Compound & Space group & System & Method & Remark & Result \\
\hline
amorphous 47.6ZrO$_{2}$–36.8SiO$_{2}$–8.1Al$_{2}$O$_{3}$–7.6HfO$_{2}$ (mol%) & - & - & ML-r2SCAN with HSE06's shift & a learned potential made the glass; this method failed a lab check & predicted E$_{Tauc}$ 5.49 eV \\
orthorhombic Sc$_{2}$Be$_{2}$AlSi$_{3}$Ru$_{6}$ & #35 & - & ML-r2SCAN meta-GGA & - & intraband plasma frequency 3.30 eV \\
cubic SnOsZrMg & #216 & - & ML-r2SCAN meta-GGA & - & electron band mass 0.92 m_e \\
HfSi(110) deposited on Rh(110) & - & - & ML-r2SCAN+rVV10 & this method failed a lab check & work of separation 5.19 J m-2 \\
amorphous Al72Sr15Si13 oxide & - & - & an ML model of a learned potential & - & density 3.08 g/cc \\
a-Bi$_{24}$B$_{23}$Se$_{53}$ & - & - & ML-r2SCAN with HSE06's shift & a learned potential made the glass; this method failed a lab check & predicted E$_{Tauc}$ 1.60 eV \\
monoclinic ordered TlI$_{0.4}$Cl$_{0.6}$ & #12 & - & ML-r2SCAN+rVV10 & - & electron band mass 0.41 m_e \\
trigonal TiAl$_{2}$La$_{2}$SrO$_{9}$ & #158 & sulfur interstitial & an ML model of the study of a defect (r2SCAN, against HSE06's band edges) & further charges may be stable & mid-gap defect formation energy in the most favourable chemical-potential limit 6.39 eV \\
C4H16Mn2Cl2O14P2 & P-1 & - & ML-r2SCAN+U+rVV10 & - & electron band mass 4.5 m_e \\
CaScCF & P63mc & (10-10) surface & ML-r2SCAN meta-GGA & - & surface formation energy 1.01 J m-2 \\
W$_{42}$Ta$_{47}$Nb$_{11}$ metallic glass & - & - & ML-r2SCAN meta-GGA & a learned potential made the glass & formation energy E$_{f}$ 0.26 eV atom⁻¹ \\
C7H16ClNO4 & P21 & - & ML-r2SCAN+rVV10 & - & bulk modulus K 16.2 GPa \\
tetragonal Rh$_{6}$RuCu$_{3}$Ga$_{5}$La$_{2}$ & #99 & - & ML-r2SCAN meta-GGA & - & predicted energy gap 0.00 eV \\
monoclinic V$_{2}$ZrO$_{7}$ (001) surface & #15 & - & ML-r2SCAN meta-GGA & - & ionization potential (IP) 8.31 eV \\
Sc3GaN2 & P63/mmc & neutral N vacancy, N-rich & ML-r2SCAN meta-GGA & - & E$_{form}$ 5.00 eV \\
P63/mmc Nb2AlC(0001) on I-42d CuPN2(100) & - & - & ML-r2SCAN+rVV10 with HSE06 band edges & this method failed a lab check & n-type SBH 2.05 eV \\
KN$_{3}$(001) deposited on cubic CaSnO$_{3}$(110), lattice match 2 & - & - & ML-r2SCAN+rVV10 & this method failed a lab check & work of separation 0.91 J m-2 \\
Hf12Si3Ge4Ir2 & R3m & - & ML-r2SCAN, quasi-harmonic to first order & - & r2SCAN-calculated average linear thermal expansivity at T = 300 K 7.9 ppm/K \\
rhombohedral MoS$_{3}$ & #161 & - & ML-r2SCAN meta-GGA & without LO-TO splitting & highest phonon wavenumber at q = 0 (without LO–TO splitting) 522 cm-1 \\
monolayer GaS/AuIn$_{2}$(111) & - & - & ML-r2SCAN+rVV10 & - & unrelaxed work of separation W$_{sep}$ 0.28 J m-2 \\
interface between Cu(001) and Si$_{2}$N$_{2}$O(110) & - & - & ML-r2SCAN+rVV10 with HSE06 band edges & - & n-type SBH 4.16 eV \\
NaBr(100) deposited on CaGeN$_{2}$(101) & - & - & ML-r2SCAN+rVV10 & this method failed a lab check & work of separation 0.61 J m-2 \\
Ga$_{0.875}$In$_{0.125}$As/AlP$_{0.5625}$As$_{0.4375}$ heterostructure (substrate: AlP(001)) & - & - & ML-HSE06+SOC & this method failed a lab check & conduction band discontinuity ΔE$_{c}$ (positive if higher in the second layer) -0.31 eV \\
cubic ZrO$_{2}$(111) deposited on BaTe$_{2}$(100) & - & - & ML-r2SCAN+rVV10 with HSE06 band edges & - & valence band discontinuity ΔE$_{v}$ (positive if higher in the film) -3.56 eV \\